Surrogate-model predictions

formula, functional, remark, work of separation per unit area [J/m^2]
CaMg₂As₂(0001) [P3̄m1] covered by In(110) [I4/mmm], estimated r²SCAN+rVV10, this method failed a lab check: work of separation, 0.7